Ti2Cu3 on a GaAs(001) substrate; ML-r2SCAN; specific interface energy γ_i -0.16 J/m^2
Zr12NiGe2Mo (R3m); ML-r2SCAN; E_f -0.25 eV atom⁻¹
Y2Ti11C9N3 (C2, #5); ML-r2SCAN; estimated energy gap 0.00 eV
β-(AlxGa1−x)2O3 (x = 0.625)/β-(AlxGa1−x)2O3 (x = 0.25) heterojunction, coherently strained to (010)-oriented β-Al0.75Ga1.25O3; an ML model of a dielectric-dependent hybrid + SOC (remark: this method failed a lab check); barrier height for electrons going from β-Al1.25Ga0.75O3 to β-Al0.5Ga1.5O3 -0.85 eV
crystalline ZrAuC2/a-ZrO2 stack; ML-r2SCAN (remark: a learned potential made the glass; this method failed a lab check); effective work function 4.00 eV
Pd5SbSe3 (C2, #5); ML-r2SCAN; estimated energy gap 0.00 eV
Mg2TaPd8 (C2/m, #12); ML-r2SCAN; plasma energy 3.13 eV
Sn3Al on amorphous HfO2; ML-r2SCAN (remark: a learned potential made the glass; this method failed a lab check); effective work function 3.80 eV
LaRuSn2 (Cmcm, #63), paired Ru-on-Sn and Sn-on-Ru antisites, charge: 0; ML-r2SCAN; antisite pair formation energy (nearby sites) 1.79 eV
amorphous TeO2–Al2O3 (71.8 mol% TeO2, 28.2 mol% Al2O3); ML-r2SCAN (remark: a learned potential made the glass); estimated gap with tail states 2.64 eV
Mn2Zn6GeTe8As3 (C2/c, #15), neutral Ge-site vacancy, Ge-rich limit; ML-r2SCAN+rVV10; energy of formation 0.94 eV
Pb2Ta2O7 (lead pyrotantalate) (Fd-3m, #227); ML-HSE06 (remark: without LO-TO splitting); top zone-centre optical mode 887 cm^-1
RbCuAm2S4 (Cmcm, #63); ML-r2SCAN; incompressibility 50.6 GPa
tetragonal TiAl3(001) deposited on cubic SrTiO3(100); ML-r2SCAN+rVV10 (remark: this method failed a lab check); work of interfacial separation 2.55 J/m^2
amorphous SiO2–B2O3–La2O3–ZnO (82.3 mol% SiO2, 10.3 mol% B2O3, 4 mol% La2O3, 3.4 mol% ZnO); ML-r2SCAN+rVV10 (remark: a learned potential made the glass); formation energy per atom (E_form) -2.93 eV atom⁻¹
S impurity in Rh at T = 500 K; ML-r2SCAN; GB segregation free energy -1.59 eV